Estimates for ideal, clean interfaces

Crystal  Theory  Remark  Result
LaCuO3(01-12) with a Fe4N(110) overlayer  ML-r2SCAN+rVV10  -  interface separation energy 5.17 J/m2
BaMg2As2(0001) with a GaAs(110) overlayer  ML-r2SCAN+rVV10  -  interface separation energy 0.7 J/m2
Mg(10-10) with a LaRh2(110) overlayer  ML-r2SCAN+rVV10  -  interface separation energy 2.49 J/m2
HfSi2(001) with a CoAl(100) overlayer  ML-r2SCAN+rVV10  -  interface separation energy 5.57 J/m2
Cmcm NbB(010) on R-3m NaYS2(0001)  ML-r2SCAN+rVV10  this method failed a lab check: work of separation  interface separation energy 0.82 J/m2
NdRhO3(001) with a GaAs(110) overlayer  ML-r2SCAN+rVV10  -  interface separation energy 1.69 J/m2
rhombohedral Ga2O3(01-12) with a SrMoO4(101) overlayer  ML-r2SCAN+rVV10  -  interface separation energy 0.99 J/m2
K2SnCl6(110) with a PtAl(110) overlayer  ML-r2SCAN+rVV10  this method failed a lab check: work of separation  interface separation energy 1.19 J/m2
Cu(111) on an IrSi(011) substrate  ML-r2SCAN+rVV10  this method has passed no lab check, and failed one on pairs that react  work of interfacial separation per unit area 3.15 J/m2
Rb2PtCl6(110) with a NdPO4(001) overlayer  ML-r2SCAN+rVV10  -  interface separation energy 0.25 J/m2
P63/mmc Er(0001) on Fd-3m YPt2(111)  ML-r2SCAN+rVV10  -  interface separation energy 3.86 J/m2
HfN(100) with a Mo(110) overlayer  ML-r2SCAN+rVV10  -  interface separation energy 3.62 J/m2
Pd4Se(100) with a PrPt2(100) overlayer  ML-r2SCAN+rVV10  -  interface separation energy 3.75 J/m2
C2/m Pt3Si(11-1) on Pm-3m RuAl(111)  ML-r2SCAN+rVV10  -  interface separation energy 4.22 J/m2
P-3m1 SiTe2(0001) on P6/mmm YCu5(10-10)  ML-r2SCAN+rVV10  -  interface separation energy 2.15 J/m2
Pnma PtSi(101) on Im-3m Li(110)  ML-r2SCAN+rVV10  -  interface separation energy 2.65 J/m2